{"compound": "PbBiTe2Br", "space_group": "P21/m", "system": "(001) surface", "method": "ML-r2SCAN+rVV10", "ionization potential (IP) [eV]": 5.75}
{"compound": "MnMg₂O₂ (100) surface", "space_group": "I4₁/amd, #141", "method": "ML-r2SCAN+U", "ionization potential (IP) [eV]": 3.24}
{"compound": "LiZn₂BO₄ (101) surface", "space_group": "Pma2, #28", "method": "ML-DFT-r2SCAN", "ionization potential (IP) [eV]": 5.92}
{"compound": "Sr₁₀P₂Se₇ (010) surface", "space_group": "P1̄, #2", "method": "ML-DFT-r2SCAN", "ionization potential (IP) [eV]": 3.47}
{"compound": "Si₁₅O₈N₁₄ (111) surface", "space_group": "Pc, #7", "method": "ML-DFT-r2SCAN", "ionization potential (IP) [eV]": 5.97}
{"compound": "Cs₄MnAs₂S₈ (110) surface", "space_group": "P1̄, #2", "method": "ML-DFT-r2SCAN", "ionization potential (IP) [eV]": 3.85}
{"compound": "GdBiBr₆ (010) surface", "space_group": "C2, #5", "method": "ML-r2SCAN+rVV10", "ionization potential (IP) [eV]": 7.48}
{"compound": "Sr4MgSi2N6", "space_group": "Fddd", "system": "(011) surface", "method": "ML-r2SCAN+rVV10", "ionization potential (IP) [eV]": 2.51}